Surrogate-model predictions

Within ML-predicted HSE06 hybrid DFT, a pair made of a Ca atom occupying a Hf lattice site and a N interstitial in monoclinic hafnium oxide is found to have a binding energy (positive if they attract) (Ca_Hf(-2) + N_i(+1) → Ca_Hf–N_i(-1)) of 1.2 eV.